Compound	Symmetry	Functional	Result
CuPdAu6N4	P4mm, No. 99	ML-r²SCAN	plasma frequency 3.3 eV
Nb3NiB7	Cmcm, No. 63	ML-r²SCAN	plasma frequency 3.5 eV
Ba5Pt2Sb	I4/mcm	ML-r²SCAN	plasma frequency 1.6 eV
AlZn3	Pm, No. 6	ML-r2SCAN, from the Fermi surface	mean plasma frequency 8.7 eV
LaPtBeO	P4/nmm, No. 129	ML-r²SCAN	plasma frequency 4.5 eV
TlZn3	Pm-3n	ML-r²SCAN	plasma frequency 6.5 eV
BaYAu2Ge2	P-3m1, No. 164	ML-r²SCAN	plasma frequency 3.2 eV
La7Tm5Zn8Ir4	Pmmn, No. 59	ML-r²SCAN	plasma frequency 2.0 eV
LiAg3TeSe	Pm, No. 6	ML-r2SCAN+rVV10	plasma frequency 0.8 eV
K9MgIn2	P4/mmm, No. 123	ML-r²SCAN	plasma frequency 2.4 eV
Ba2AuGaTe5	Cmc21	ML-r2SCAN+rVV10	plasma frequency 0.9 eV
Ca3La2Co6	I4mm	ML-r²SCAN	plasma frequency 1.5 eV
Ca2Bi2Ir2W	Fm-3m, No. 225	ML-r2SCAN+rVV10	plasma frequency 2.4 eV
MgRuPtGa	Pmmm, No. 47	ML-r²SCAN	plasma frequency 5.5 eV
Y2CuAu	Fm-3m, No. 225	ML-r²SCAN	plasma frequency 5.0 eV
ZrNbTc	P63/m, No. 176	ML-r²SCAN	plasma frequency 3.6 eV